Task: estimate the ML-DFT (r2SCAN) result for the orthorhombic HgZn3Si4As8 (110) surface [#17].
Answer: VBM depth below vacuum 5.26 eV